| compound | method | remark | Schottky barrier height for electrons [eV] |
|---|---|---|---|
| Al (110) contact to single-layer α-In2Se3 (octahedral In down) | ML-r2SCAN+rVV10 with HSE06 band edges | this method failed a lab check | -0.3 |